Machine-learning estimates for known or invented materials (not first-principles results)

ML-r²SCAN+rVV10 run on MnP2Se4 (C2/m) (remark: without LO-TO splitting) finished: highest optical phonon frequency at Γ = 445 cm^-1
ML-DFT-r2SCAN run on B4As2O9 (P3) (remark: without LO-TO splitting) finished: highest optical phonon frequency at Γ = 1426 cm^-1
ML-DFT-r2SCAN run on Zn3Cd5SeS7 (P-1) (remark: without LO-TO splitting) finished: highest optical phonon frequency at Γ = 312 cm^-1
ML-DFT-r2SCAN run on CuHo2B4O10 (P2_1/c) (remark: without LO-TO splitting) finished: highest optical phonon frequency at Γ = 1147 cm^-1
ML-DFT-r2SCAN run on Ba3Al4O9 (P-1) (remark: without LO-TO splitting) finished: highest optical phonon frequency at Γ = 869 cm^-1
ML-r²SCANh run on SrTiO3 (P2/m) (remark: without LO-TO splitting) finished: highest optical phonon frequency at Γ = 840 cm^-1
ML-PBE0 run on LuY3O6 (P3m1) (remark: without LO-TO splitting) finished: highest optical phonon frequency at Γ = 616 cm^-1
ML-DFT-r2SCAN run on ScThS3 (Cmcm) (remark: without LO-TO splitting) finished: highest optical phonon frequency at Γ = 355 cm^-1
ML-r²SCAN+U run on SrCaNi(AsO4)2 (P-1) (remark: without LO-TO splitting) finished: highest optical phonon frequency at Γ = 885 cm^-1
ML-r²SCAN+U run on RbLiPuO3 (P4/nmm) (remark: without LO-TO splitting) finished: highest optical phonon frequency at Γ = 613 cm^-1
ML-DFT-r2SCAN run on CaMg5Sb2O2N6 (P1) (remark: without LO-TO splitting) finished: highest optical phonon frequency at Γ = 721 cm^-1
ML-r²SCAN+U run on Sb2(AsO4)Cl (P2_1/m) (remark: without LO-TO splitting) finished: highest optical phonon frequency at Γ = 847 cm^-1
ML-r²SCAN+U run on BaNb2O6 (Amm2) (remark: without LO-TO splitting) finished: highest optical phonon frequency at Γ = 855 cm^-1
ML-r²SCAN+U+rVV10 run on TlTiI3 (P-1) (remark: without LO-TO splitting) finished: highest optical phonon frequency at Γ = 205 cm^-1
ML-DFT-r2SCAN run on LaNd8Y7B16N32 (Cmcm) (remark: without LO-TO splitting) finished: highest optical phonon frequency at Γ = 1431 cm^-1
ML-DFT-r2SCAN run on Sr2CdTeO6 (P2_1) (remark: without LO-TO splitting) finished: highest optical phonon frequency at Γ = 718 cm^-1